{"formula": "HfLaO", "sg": "Pbcm, orthorhombic", "xc": "ML-r2SCAN meta-GGA", "elastic constant C66 [GPa]": 57.3}